GaAs<sub>0.4375</sub>P<sub>0.5625</sub>/Hg<sub>0.25</sub>Zn<sub>0.1875</sub>Mg<sub>0.5625</sub>S heterojunction, strained to AlAs<sub>0.75</sub>Sb<sub>0.25</sub> (001); ML-HSE06+SOC (remark: this method failed a lab check); valence band step from Hg<sub>0.25</sub>Zn<sub>0.1875</sub>Mg<sub>0.5625</sub>S to GaAs<sub>0.4375</sub>P<sub>0.5625</sub> 1.48 eV
hexagonal Co(10-11)/zircon-type HfSiO<sub>4</sub>(100); ML-r2SCAN+rVV10 with HSE06 band edges (remark: this method failed a lab check); n-type barrier height 2.68 eV
Ba6AsP3 in R3, interstitial P; ML-r2SCAN+rVV10 with HSE06 band edges (remark: further charges may be stable); (0/+) defect level above the top of the valence band 0.61 eV
Cu3Au(111) on Si2N2O(110) (sinoite structure); ML-r2SCAN+rVV10 (remark: this method failed a lab check); interfacial work of separation 1.55 J/m2
iron indium oxide (FeInO<sub>3</sub>) in Pna2<sub>1</sub>, oxygen vacancy migration, ion charge: -2, path: the easiest; ML-HSE06 on a learned potential's paths; migration barrier E<sub>m</sub> 0.81 eV
magnesium aluminum nitride (Mg<sub>3</sub>Al<sub>2</sub>N<sub>4</sub>) in R3m; ML-r²SCAN; predicted E<sub>gap</sub> 1.83 eV
SmMn8Si14 in Cmcm; ML-r²SCAN (remark: 4f levels left out); predicted E<sub>gap</sub> 0.00 eV
melt-quenched amorphous InSnGaHfO<sub>x</sub> (In:Sn:Ga:Hf = 53:26:15:6); ML-r2SCAN+rVV10 (remark: a learned potential made the glass); energy of formation ΔE<sub>f</sub> -1.94 eV atom⁻¹
InP<sub>2</sub>Te<sub>6</sub> in Fdd2; ML-r2SCAN+rVV10; effective mass of holes 1.77 mₑ
TaO2Br in I4mm, at 300 K; ML-r2SCAN+rVV10; lattice thermal conductivity κ<sub>pure</sub> of isotopically pure material 8.8 W/(m K)
NaNbO<sub>3</sub>/YScO<sub>3</sub> heterojunction, strained to BaTiO<sub>3</sub> (001); an ML model of a dielectric-dependent hybrid+SOC (remark: this method failed a lab check); conduction band step from NaNbO<sub>3</sub> to YScO<sub>3</sub> 3.34 eV
Dy on CdS(0001); ML-r²SCAN; interfacial energy -4.31 J/m2
holmium cadmium telluride (Ho<sub>2</sub>CdTe<sub>4</sub>) in Fd-3m; ML-HSE; ε<sub>∞</sub> 7.55
amorphous Co76P24 oxide; ML-r²SCAN (remark: a learned potential made the glass); total dielectric constant (electronic + ionic) 10.3
cesium osmium oxide (Cs<sub>5</sub>OsO<sub>6</sub>) in C2/m, (201) slab; ML-r²SCAN; surface energy 0.22 J/m2
F-43m SiC(100) on P-3m1 AgScSe2(10-12); ML-r2SCAN+rVV10 (remark: this method failed a lab check); interfacial work of separation 2.47 J/m2
scandium titanium gold nitride (Sc<sub>2</sub>TiAuN) in P4/mmm; ML-GGA-PBEsol; bulk modulus K 151 GPa
C<sub>24</sub>H<sub>30</sub>N<sub>2</sub>O<sub>6</sub> in P1; ML-G0W0 with spin-orbit coupling; predicted E<sub>gap</sub> 5.94 eV
TlSbO<sub>3</sub> in P4mm; ML-r2SCAN+rVV10; predicted E<sub>gap</sub> 1.06 eV
NiAl(110) on LaPO4(010) (monazite structure); ML-r2SCAN+rVV10 with HSE06 band edges; n-type barrier height 3.36 eV
melt-quenched amorphous Ga–Ge–As (17 at.% Ga, 22 at.% Ge and 61 at.% As); ML-r2SCAN with HSE06's shift (remark: a learned potential made the glass; this method failed a lab check); predicted Tauc optical gap 0.87 eV
Sr6TmMn2Sn2O13 in Pbcm; ML-r²SCAN; effective mass of holes 5.2 mₑ
GeS2 in I41/acd, Al on Ge's site; ML-DD-RSH-CAM (remark: further charges may be stable); (0/+) defect level above the top of the valence band 0.45 eV
(XeCl<sub>2</sub>)(ICl<sub>5</sub>) in I4/m, (121) slab; ML-r2SCAN+rVV10; surface energy 0.14 J/m2
RhSi/GaAs(110) contact; ML-r²SCAN; interfacial energy 1.26 J/m2
MgSnSbAs in Cc; ML-r2SCAN+rVV10; shear modulus G 21.0 GPa
Ti host with Br solute at T = 850 K; ML-r²SCAN; free energy of solute segregation to grain boundaries -0.53 eV
orthorhombic InGaN<sub>2</sub>(100) [wurtzite (11-20)]/cubic SrTiO<sub>3</sub>(100) interface; ML-r2SCAN+rVV10 with HSE06 band edges; valence band step from SrTiO<sub>3</sub> to InGaN<sub>2</sub> 1.10 eV
TiGePt<sub>4</sub>Rh<sub>4</sub>Au<sub>2</sub> in P3m1; ML-r²SCAN; ħω_p 4.28 eV
Im-3m Na(100) on C2/m Gd3BiO3(100); ML-r2SCAN+rVV10 (remark: this method failed a lab check); interfacial work of separation 0.71 J/m2
Pnma PdGe(011) on Pm-3m LaZn(110); ML-r2SCAN+rVV10 (remark: this method failed a lab check); interfacial work of separation 2.48 J/m2
Ba2Ti3O8 in C2/m, (31-1) surface, from the bulk band edges; ML-r2SCAN+U; VBM depth below vacuum 5.94 eV